Estimated by a model fitted to DFT

{"compound": "cubic O3Sc2", "space_group": "Ia-3, no. 206", "system": "diffusion of the C_O-V_O complex, bixbyite, net charge 0", "method": "ML-estimated r2SCAN meta-GGA", "migration barrier [eV]": 1.9}
{"compound": "zinc-blende AlAs", "space_group": "F-43m", "system": "W on Al's site next to interstitial Be", "method": "surrogate HSE06 hybrid DFT", "binding energy Eb (positive if bound) for (W_Al-Be_i) (q = -1) formed from W_Al (q = -1) + Be_i (q = 0) [eV]": 0.92}
{"compound": "tetragonal O2Ti", "space_group": "P42/mnm, no. 136", "system": "manganese hopping between interstitial positions, rutile, net charge +4", "method": "ML-predicted r2SCAN meta-GGA", "migration barrier [eV]": 1.12}
{"compound": "alpha-Al2O3", "space_group": "R-3c", "system": "vacancy of O next to interstitial Mn", "method": "ML-estimated HSE06 hybrid DFT", "remark": "shallow levels aren't counted", "E(−/2−) - E_VBM [eV]": 7.71}
{"compound": "orthorhombic HfO2", "space_group": "Pca21, no. 29", "system": "Si_O-V_O pair", "method": "surrogate HSE06 hybrid DFT", "remark": "shallow levels aren't counted", "E(2−/4−) - E_VBM [eV]": 5.54}
{"compound": "monoclinic ordered Hf0.5Zr0.5O2", "space_group": "Pc, no. 7", "system": "K_Zr-Zn_Zr pair, alloy in an ordered configuration", "method": "surrogate HSE06 hybrid DFT", "remark": "shallow levels aren't counted", "E(+/−) - E_VBM [eV]": 1.02}
{"compound": "wurtzite AlN", "system": "P_N-Be_i pair", "method": "estimated HSE06 hybrid DFT", "remark": "shallow levels aren't counted", "E(2+/0) - E_VBM [eV]": 3.79}
{"compound": "diamond cubic Si", "space_group": "Fd-3m", "system": "Ag on Si's site next to interstitial Ni", "method": "ML-predicted HSE06 hybrid DFT", "binding energy Eb (positive if bound) for neutral defects [eV]": 0.8}
{"compound": "cubic TeZn", "space_group": "F-43m, no. 216", "system": "Cu_Zn-Li_i pair", "method": "ML-predicted HSE06 hybrid DFT", "binding energy Eb (positive if bound) for Fermi energy at the valence band edge [eV]": 0.22}
{"compound": "4H-CSi", "space_group": "P63mc, no. 186", "system": "Cl_C-Hf_C pair", "method": "ML-predicted HSE06 hybrid DFT", "remark": "shallow levels aren't counted", "E(0/−) - E_VBM [eV]": 2.8}
{"compound": "zinc blende AsGa", "space_group": "F-43m, no. 216", "system": "As_Ga-V_As pair", "method": "estimated HSE06 hybrid DFT", "binding energy Eb (positive if bound) for (As_Ga-V_As) (q = 0) formed from As_Ga (q = +1) + V_As (q = -1) [eV]": 1.47}
{"compound": "rhombohedral FOY", "space_group": "R-3m, no. 166", "system": "antimony hopping between interstitial positions, rhombohedral, triply positive", "method": "ML-predicted r2SCAN meta-GGA", "migration barrier [eV]": 2.04}
{"compound": "hafnon (HfO4Si)", "system": "Sc_Hf-Si_i pair", "method": "estimated HSE06 hybrid DFT", "binding energy Eb (positive if bound) for neutral defects [eV]": 5.01}
{"compound": "h-BN", "system": "C_B-Cd_B pair", "method": "ML-HSE06 hybrid DFT", "binding energy Eb (positive if bound) for Fermi energy at the conduction band edge [eV]": 0.48}
{"compound": "zinc-blende SiGe", "space_group": "F-43m", "system": "I on Ge's site next to O on Si's site, an ordered alloy", "method": "ML-HSE06 hybrid DFT", "remark": "shallow levels aren't counted", "E_CBM - E(+/0) [eV]": 0.16}
{"compound": "2H-MoS2", "space_group": "P63/mmc", "system": "I on S's site next to interstitial H", "method": "ML-predicted HSE06 hybrid DFT", "binding energy Eb (positive if bound) for Fermi energy at the valence band edge [eV]": -0.44}
{"compound": "cubic Al5O12Y3", "space_group": "Ia-3d, no. 230", "system": "rhenium hopping between interstitial positions, garnet, triply positive", "method": "estimated HSE06 hybrid DFT", "migration barrier [eV]": 1.52}
{"compound": "cubic InP", "space_group": "F-43m, no. 216", "system": "C_P-F_i pair", "method": "ML-HSE06 hybrid DFT", "remark": "shallow levels aren't counted", "E(0/2−) - E_VBM [eV]": 0.99}
{"compound": "β-N4Si3", "space_group": "P63/m, no. 176", "system": "Ti_Si-N_i pair", "method": "ML-estimated HSE06 hybrid DFT", "remark": "shallow levels aren't counted", "E(2+/+) - E_VBM [eV]": 0.38}
{"compound": "rhombohedral LaAlO3", "space_group": "R-3c", "system": "Ge on La's site next to Se on O's site", "method": "ML-estimated HSE06 hybrid DFT", "remark": "shallow levels aren't counted", "E(−/3−) - E_VBM [eV]": 4.92}
{"compound": "monoclinic GaInO4Zn", "space_group": "P2/m, no. 10", "system": "La_In-N_i pair, alloy in an ordered configuration", "method": "ML-HSE06 hybrid DFT", "remark": "shallow levels aren't counted", "E(+/0) - E_VBM [eV]": 1.66}
{"compound": "cubic GaP", "space_group": "F-43m, no. 216", "system": "sodium hopping between interstitial positions, zinc-blende, singly positive", "method": "ML-estimated r2SCAN meta-GGA", "migration barrier [eV]": 1.03}
{"compound": "wurtzite GaN", "system": "Na_Ga-Sc_Ga pair", "method": "ML-HSE06 hybrid DFT", "binding energy Eb (positive if bound) for (Na_Ga-Sc_Ga) (q = -1) formed from Na_Ga (q = -1) + Sc_Ga (q = 0) [eV]": 0.05}
{"compound": "monoclinic ZrO2", "space_group": "P21/c", "system": "Al on Zr's site next to interstitial Cr", "method": "estimated HSE06 hybrid DFT", "binding energy Eb (positive if bound) for neutral defects [eV]": 4.04}